P2O5 [C2/m] by ML-r²SCAN and r²SCAN+rVV10 -> birefringence Δn 0.082
TbCl2F [#15] by ML-r2SCAN -> elastic stiffness constant C44 22.9 GPa
ErNaO2 [#14] by ML-r²SCAN shifted to the HSE06 gap -> direct absorption edge (α = 10 μm⁻¹) 6.25 eV
GeMo3S6 [#193] by ML-r2SCAN -> Poisson ratio (ν) 0.218
Ti6PdGe [Pm-3] by ML-r2SCAN -> density of states at the Fermi level 1.03 per eV per atom
film of Fd-3m Ag2MoO4(110) on Immm K2PtS2(011) by ML-r²SCAN+rVV10 -> dipole potential step across the interface 2.19 eV
RhSnNiMgBaO9 [#149] by ML-r²SCAN+U -> largest frequency gap in the phonon band structure 40 cm⁻¹
film of P63mc MoN(10-10) on Pbam Ru5Si3(010) by ML-r²SCAN+rVV10 -> ΔΦ (MoN relative to Ru5Si3) -0.25 eV
InAg2Ca2 [#71] by ML-r2SCAN -> real part of the dielectric constant at a wavelength of 633 nm -13.3
Y3AgSiS7 [P63] by ML-r²SCAN + spin-orbit coupling -> r²SCAN energy gap with spin-orbit interaction 2.25 eV
Pt15Mn4Hf [#123] by ML-r2SCAN -> electronic DOS g(E_F) 0.71 per eV per atom
Sc2Mg2PtAu2Zn [P-4m2] by ML-r2SCAN -> unscreened plasma energy (minimum over polarisation directions) 5.77 eV